Estimates, from a fitted model

ML-estimated band gap [eV]
Cd0.5Mg0.5S = 3.5
NaZn2InTe4 = 1.7
Li3H2PO5 = 7.4
Ba0.4Sr0.3Be0.3MoO4 = 4.0
Li0.9Mg0.045Ba0.005NbO3 = 3.8
NaAu5BaO9 = 1.9
NaNdSi2O6 = 6.5
Zn5Ge4O13 = 4.6
SrCu2Si0.03Ge0.97S4 = 2.5
CuPbS3 = 1.1
BeCdGe2As4 = 1.2
Zn2C = 1.3
RbLu7Te11 = 1.1
Si4P4Pd = 1.6
KIn0.9Fe0.1O2 = 2.9
BaGa2GeO6 = 4.6
Cd3Cu2S8Sn2 = 1.5
Ni0.1Mg0.9O = 5.0
BaPd0.6Fe0.4I4O12 = 1.9
In2FeS3.81Se0.19 = 1.4
BaMgDy2O5 = 5.1
BaNa4Gd2O6 = 4.6
CsMg0.12W1.88O6 = 3.3
Al4Te3 = 1.5
BiBAs0.2Sb1.8O8 = 3.2
Cu2.06Zn1.02Ge0.513Sn0.057Si0.41Se4 = 1.5
NaBSe2 = 2.8
Cs3.6K0.4HgSe4HO0.5 = 1.7
Ce0.04CrLa0.96O3 (space group Pnma) = 3.0
AgInSiSe4 = 2.2
Na0.95Cu0.05Sb = 0.9
LiIn2AgGeTe6 (space group Cc) = 0.8